Machine-learning estimates, not calculations

According to surrogate HSE06, Ni on the Y sublattice next to substitutional Al on the Y site in cubic Y2O3 (space group Ia-3) has a binding energy of the complex formed via Al_Y(0) + Ni_Y(-1) → Al_Y–Ni_Y(-1) of 0.37 eV.
At the surrogate HSE06 level, the Al-on-Sc substitution adjacent to a single Be atom replacing Sc in cubic Sc2O3 shows a binding energy (positive if they attract) (Al_Sc(0) + Be_Sc(+1) → Al_Sc–Be_Sc(+1)) of 0.71 eV.
According to ML-predicted HSE06, Mg at a site normally held by Hf next to one In atom in place of a host Si atom in HfSiO4 (space group I41/amd) has a pair binding energy (In_Si(-1) + Mg_Hf(0) → In_Si–Mg_Hf(-1)) of 0.92 eV.
At the ML-estimated HSE06 level, a single Li interstitial and the Co interstitial on neighbouring sites in wurtzite GaN shows an energy gain upon Co_i(+1) + Li_i(+1) → Co_i–Li_i(+2) of -0.27 eV.
At the ML-estimated HSE06 level, In on C's site next to interstitial O in 4H-SiC shows a complex binding energy with E_F at the conduction band's bottom of -0.46 eV.
At the surrogate HSE06 level, the Fe_Al-Sb_Al complex in wurtzite AlN (space group P63mc) shows an energy gain upon Fe_Al(0) + Sb_Al(+2) → Fe_Al–Sb_Al(+2) of 0.02 eV.
According to ML-HSE06, the F_O-Mo_Hf pair in polar orthorhombic HfO2 has a stabilization energy of the pair in F_O(+1) + Mo_Hf(-4) → F_O–Mo_Hf(-3) of 1.15 eV.
At the ML-HSE06 level, N(i)(-1) in Al2O3 (corundum) shows a migration enthalpy of 2.09 eV.
According to ML-estimated HSE06, the F_As-Te_As pair in zinc-blende GaAs (space group F-43m) has a reaction energy gain for F_As(+2) + Te_As(+1) → F_As–Te_As(+3) of -0.35 eV.
At the ML-predicted r2SCAN level, vacancy-mediated F_O (V_O partner) in charge state +1 in BeO (space group P63mc) (wurtzite) shows a rate-limiting migration barrier of 4.76 eV.
At the ML-HSE06 level, a nearest-neighbor pair of a Se_Si substitution and In in place of one Ge atom in SiGe, ordered as zinc blende (the real alloy is random) shows a binding energy of the neutral pair of 1.61 eV.
At the ML-HSE06 level, germanium substituting for carbon next to indium at a carbon site in cubic diamond (C) shows a binding energy (positive if they attract) (between neutral defects) of -1.05 eV.